LaSn2Te4PdRu in P4/nmm, No. 129 was studied in ML-r²SCAN+rVV10, where its longitudinal sound speed equals 3.74 km/s.

Within ML-r2SCAN meta-GGA, Fe2Gd5 in C2/c, No. 15 is found to have a longitudinal sound speed of 2.93 km/s.

PtPd4Y5 in P4/mmm, No. 123 was studied in ML-r2SCAN meta-GGA, where its longitudinal sound speed equals 4.21 km/s.

Sr3LuWO7 in I4mm was studied in ML-r²SCAN+U, where its longitudinal sound speed equals 5.48 km/s.

CuSi3 in P-4m2 was studied in ML-r2SCAN meta-GGA, where its longitudinal sound speed equals 7.24 km/s.

Cu2MgPm2 in P4/mbm, No. 127 was studied in ML-r2SCAN meta-GGA, where its longitudinal sound speed equals 3.55 km/s.

MnRhSi in Pnma was studied in ML-r2SCAN meta-GGA, where its longitudinal sound speed equals 6.02 km/s.

Within ML-r²SCAN+rVV10, Bi2In in P6/mmm, No. 191 is found to have a longitudinal sound speed of 2.58 km/s.

Within ML-r²SCAN+rVV10, CuYGdRbTe4 in P4/mmm, No. 123 is found to have a longitudinal sound speed of 3.30 km/s.

Ta3GaSb2Pt3 in Cm, No. 8 was studied in ML-r2SCAN meta-GGA, where its longitudinal sound speed equals 4.33 km/s.

NiCu2Al3Ti6 in P42nm, No. 102 was studied in ML-r2SCAN meta-GGA, where its longitudinal sound speed equals 6.55 km/s.

Ga7Si3Ni7Ag7Se21S7 in P-1, No. 2 was studied in ML-r²SCAN+rVV10, where its longitudinal sound speed equals 3.62 km/s.

Within ML-r²SCAN+U, V2Rb3F7 in I4/mmm, No. 139 is found to have a longitudinal sound speed of 4.58 km/s.

Within ML-r2SCAN meta-GGA, ZrY6Te2 in P-62m, No. 189 is found to have a longitudinal sound speed of 4.24 km/s.

N6H5Cl3Se in P-1, No. 2 was studied in ML-r²SCAN+rVV10, where its longitudinal sound speed equals 3.69 km/s.

HgSr in Pm-3m, No. 221 was studied in ML-r2SCAN meta-GGA, where its longitudinal sound speed equals 2.71 km/s.

Within ML-r2SCAN meta-GGA, Dy2Pt9Ge3 in C2/c is found to have a longitudinal sound speed of 3.97 km/s.

Within ML-r2SCAN meta-GGA, TaS2Al in Ama2, No. 40 is found to have a longitudinal sound speed of 5.51 km/s.

Mo4VTa5 in P4/mmm, No. 123 was studied in ML-r2SCAN meta-GGA, where its longitudinal sound speed equals 4.85 km/s.

Bi2SeS2 in R-3m, No. 166 was studied in ML-r²SCAN+rVV10, where its longitudinal sound speed equals 2.99 km/s.

SnCr8 in I4/mmm, No. 139 was studied in ML-r2SCAN meta-GGA, where its longitudinal sound speed equals 5.57 km/s.

BaSn3P4O14 in P21/c, No. 14 was studied in ML-r²SCAN+U, where its longitudinal sound speed equals 4.04 km/s.

Pt7Sm2B3 in P6/mmm, No. 191 was studied in ML-r2SCAN meta-GGA, where its longitudinal sound speed equals 4.46 km/s.

CdVHf3SiB4 in P-6m2, No. 187 was studied in ML-r2SCAN meta-GGA, where its longitudinal sound speed equals 5.87 km/s.